Estimates for ideal, clean interfaces

We ran surrogate r2SCAN+rVV10 on orthorhombic Cu2GeTe3(010) on top of cubic MgSe(100) (remark: this method failed a lab check: work of separation) and found that its ideal work of separation is 0.28 J/m2.